{"compound": "SnAlCN", "space_group": "Pnma", "method": "ML-r²SCAN, averaged at 300 K, over all directions", "mean hole mass [mₑ]": 0.76}
{"compound": "BiNa2SbSe4", "space_group": "Imma", "method": "ML-r²SCAN+rVV10", "hole mass [m_e]": 0.68}
{"compound": "Ga2SiS5", "space_group": "P3m1", "method": "ML-r²SCAN+rVV10", "hole mass [m_e]": 1.47}
{"compound": "LaCsSiO4", "space_group": "P2_1/m", "method": "ML-DFT-r2SCAN", "hole mass [m_e]": 5.4}
{"compound": "ordered ZnSnSb0.75AsP0.25", "space_group": "P3", "method": "ML-r²SCAN+rVV10", "hole mass [m_e]": 0.277}
{"compound": "PtCuO2", "space_group": "I-4m2", "method": "ML-r²SCAN+U", "hole mass [m_e]": 1.56}
{"compound": "PuCs2Br2H4", "space_group": "C2/m", "method": "ML-r²SCAN+rVV10", "hole mass [m_e]": 7.6}
{"compound": "C18H12BrP5O", "space_group": "P-1", "method": "ML-r²SCAN+rVV10", "hole mass [m_e]": 7.7}
{"compound": "C20H14Cl4I2N4O2", "space_group": "P-1", "method": "ML-r²SCAN+rVV10", "hole mass [m_e]": 5.9}
{"compound": "Rb2LiGaF6", "space_group": "I4/mmm", "method": "ML-DFT-r2SCAN", "hole mass [m_e]": 6.7}
{"compound": "LiGe2Ta3O12", "space_group": "R-3c", "method": "ML-r²SCAN+rVV10, averaged at 300 K", "mean hole mass [mₑ]": 2.59}
{"compound": "HfMn3Ca4O12", "space_group": "P-3", "method": "ML-r²SCAN+U", "hole mass [m_e]": 4.2}
{"compound": "ordered Hf0.5Zr0.5S3", "space_group": "Pm", "method": "ML-r²SCAN+rVV10, averaged at 300 K", "mean hole mass [mₑ]": 0.95}
{"compound": "LaBa6RbCs2As11", "space_group": "P2_1/c", "method": "ML-r²SCAN+rVV10", "hole mass [m_e]": 2.20}
{"compound": "Al2BiPbO5F", "space_group": "P4/m", "method": "ML-DFT-r2SCAN", "hole mass [m_e]": 1.60}
{"compound": "Cu2MnGeSe2S2", "space_group": "Pmn2_1", "method": "ML-DFT-r2SCAN", "hole mass [m_e]": 1.27}